Estimates for ideal, clean interfaces

We ran ML-r2SCAN+rVV10 on a ScAl3(110) [Pm-3m]/Hf3Ge2(110) [P4/mbm] stack and found that its work of interfacial separation is 3.3 J/m^2. When P-1 Mg2V2O7(010) on I-42d CuInS2(101) is calculated with ML-r2SCAN+rVV10, the work of interfacial separation is 0.4 J/m^2. When the Ni(111)/Al-terminated Nb2AlC(0001) interface is calculated with ML-r2SCAN+rVV10 (remark: this method has passed no lab check, and failed one on pairs that react), the work of separation (WoS) is 4.5 J/m^2. When a Ni3S2(10-11) [R32]/SrTiN2(001) [P4/nmm] stack is calculated with ML-r2SCAN+rVV10 (remark: this method failed a lab check: work of separation), the work of interfacial separation is 1.6 J/m^2. We ran ML-r2SCAN+rVV10 on a HfB2(0001) [P6/mmm]/IrF3(01-12) [R-3c] stack (remark: this method failed a lab check: work of separation) and found that its work of interfacial separation is 3.8 J/m^2. When a ZrS(001) [P4/nmm]/PrHg(111) [Pm-3m] stack is calculated with ML-r2SCAN+rVV10, the work of interfacial separation is 1.1 J/m^2. When a FePt(101) [P4/mmm]/TaVO5(100) [Pnma] stack is calculated with ML-r2SCAN+rVV10 (remark: this method failed a lab check: work of separation), the work of interfacial separation is 0.6 J/m^2. We ran ML-r2SCAN+rVV10 on a PtCoO2(01-12) [R-3m]/YSe(100) [Fm-3m] stack and found that its work of interfacial separation is 2.4 J/m^2.